Machine-learning estimates, not calculations

estimated HSE06 predicts that substitutional Ga on the Al sublattice paired with a P atom occupying an O site in α-Al2O3 (remark: shallow levels aren't counted) has an energy of the 0/-1 transition above the valence band top of 3.54 eV.

ML-HSE06 predicts that one Te atom in place of a host N atom next to Cd substituting for Ga in wurtzite GaN (P63mc) (remark: shallow levels aren't counted) has a +2/+1 ionization level above the VBM of 0.32 eV.

ML-estimated HSE06 predicts that a complex of Nb replacing a Hf atom and an Y_Hf substitution in HfO2 (Pca21) (remark: shallow levels aren't counted) has a transition level above valence band (-1/-2) of 4.7 eV.

surrogate HSE06 predicts that Pt at a Si site paired with a N interstitial in 4H-SiC (remark: shallow levels aren't counted) has an energy of the -1/-2 transition above the valence band top of 2.52 eV.